Compound  Space group  Functional  Predicted electronic band gap [eV]
Ag$_8$As$_4$P$_3$S$_{16}$Sb  P$\bar{1}$  ML-HSE06  2.32
GeLu$_6$Sc$_3$Se$_6$Zr$_2$  Immm  ML-HSE06  0.00
Ba$_3$BrClF$_4$  R$\bar{3}$  ML-HSE06  6.59
Na3GaF6  P-1  ML-HSE06  8.37
F$_9$PSi$_3$  P2$_1$/c  ML-HSE06  6.18
ordered Sr$_{3.5}$Ca$_{0.5}$RhO$_6$  R32  ML-HSE06  1.40
Au$_2$Pt$_3$Sb$_{12}$Si$_3$  Pm  ML-HSE06  0.00
CsMnSe$_3$Y  Cmcm  ML-GW (G₀W₀@HSE06)  3.66
NiO$_8$RaW$_2$  R$\bar{3}$  ML-HSE06  5.27
AsCu$_2$O$_7$V  Cm  ML-HSE06  3.66
AuOZr  P$\bar{6}$2c  ML-HSE06  0.00
AmNa$_2$O$_6$Pu  P2$_1$/c  ML-HSE06  1.95